At the ML-r2SCAN meta-GGA level, amorphous alumina with a crystalline Mo3NbN4 overlayer (remark: a learned potential made the glass; this method failed a lab check) shows an effective metal work function of 3.59 eV.